{"compound": "C₁₄H₈Mn₂B₁₂Mo", "space_group": "No. 23", "method": "ML-r2SCAN+rVV10", "VB1–VB2 splitting in the spin channel of the VBM [eV]": 0.060}
{"compound": "Ti₃ZnC₂ MAX phase", "method": "ML-r2SCAN", "stiffness coefficient c44 [GPa]": 64.3}
{"compound": "HfBe₁₂FePt₁₅", "space_group": "No. 140", "method": "ML-r2SCAN", "formation enthalpy with spin-orbit coupling [eV per atom]": -0.75}
{"compound": "Ti₃VNb₂O", "space_group": "No. 227", "method": "ML-PBEsol", "Js [T]": 0.033}
{"compound": "VRu₁₁", "space_group": "No. 71", "method": "ML-r2SCAN", "real permittivity ε′ at 633 nm": -18.7}
{"compound": "a-Co-Ta (6 at.% Ta, balance Co)", "method": "ML-r2SCAN", "remark": "a learned potential made the glass", "average atomic coordination": 12.6}
{"compound": "TiZrMo", "space_group": "No. 164", "method": "ML-r2SCAN", "spectral reflectance R(λ) at 633 nm [%]": 58.2}
{"compound": "Rh₂HfIn", "space_group": "No. 123", "method": "ML-r2SCAN", "lowest plasma frequency ωp [eV]": 2.43}
{"compound": "TcNbO₅", "space_group": "No. 11", "method": "ML-r2SCAN+U+rVV10", "crystal density [g/cm3]": 5.42}
{"compound": "BaYCoMnO5", "space_group": "P4mm", "method": "ML-r2SCAN+U", "width of the hyperbolic frequency range [eV]": 0.551}
{"compound": "HfCl₄", "space_group": "No. 13", "system": "at 300 kelvin", "method": "ML-r2SCAN+rVV10", "median τph (heat carriers) [ps]": 7.7}
{"compound": "film of cubic KCl (100) on rhombohedral CuGaO₂ (011̄2)", "method": "ML-r2SCAN+rVV10 with HSE06 band edges", "conduction band offset (film relative to the substrate) [eV]": 1.75}
{"compound": "KLiPtSe₃", "space_group": "No. 15", "method": "ML-r2SCAN+rVV10 shifted to the HSE06 gap", "estimated absorption threshold measured from the band-gap energy [eV]": 0.308}
{"compound": "Ca₁₂Ir₆Ga", "space_group": "No. 204", "method": "ML-r2SCAN", "average sound speed v_avg [km/s]": 1.98}
{"compound": "KLi₄Lu₂NiO₈", "space_group": "No. 7", "method": "ML-r2SCAN", "energy by which FM order is favored over the best competing order [meV per magnetic atom]": -1}
{"compound": "Pt₅MgZn₆", "space_group": "No. 186", "method": "ML-r2SCAN", "lowest plasma frequency ωp [eV]": 4.85}